Estimated by a model fitted to DFT

SrNb₄O₆(001) (P4/mmm)/NdCd(100) (Pm3̄m) interface / ML-r²SCAN+rVV10 / work of separation: 2 J/m²
Pd₃Sn(111) (Pm3̄m)/YScO₃(110) (Pnma) interface / ML-r²SCAN+rVV10 (remark: this method failed a lab check: work of separation) / work of separation: 1 J/m²
Ba(110) on VN(001) (rock salt structure) / ML-r²SCAN+rVV10 (remark: this method has passed no lab check, and failed one on pairs that react) / work of separation: 1.3 J/m²
P212121 BaGeO3(001) on Pnma MgB4(001) / ML-r²SCAN+rVV10 / work of separation: 1.4 J/m²
PdHg(110) (P4/mmm)/FeNi₃(111) (Pm3̄m) interface / ML-r²SCAN+rVV10 / work of separation: 3 J/m²
Nb(110) (Im3̄m)/Ru₂Si(001) (Pnma) interface / ML-r²SCAN+rVV10 / work of separation: 4.9 J/m²
Fm-3m Co(100) on Pa-3 CuS2(100) / ML-r²SCAN+rVV10 / work of separation: 3 J/m²
LaZn₅(101̄0) (P6/mmm)/YB₄(100) (P4/mbm) interface / ML-r²SCAN+rVV10 / work of separation: 2.5 J/m²
Ba₂In₂O₅(100) (Ima2)/BaZrO₃(100) (Pm3̄m) interface / ML-r²SCAN+rVV10 / work of separation: 1.9 J/m²
W(110) (Pm3̄n)/YNbO₄(010) (C2/c) interface / ML-r²SCAN+rVV10 (remark: this method failed a lab check: work of separation) / work of separation: 1.5 J/m²
SrMg₂N₂(101̄1) (P3̄m1)/YN(100) (Fm3̄m) interface / ML-r²SCAN+rVV10 / work of separation: 1.3 J/m²
PdSb₂(100) (Pa3̄)/Na₃OCl(100) (Pm3̄m) interface / ML-r²SCAN+rVV10 (remark: this method failed a lab check: work of separation) / work of separation: 1.1 J/m²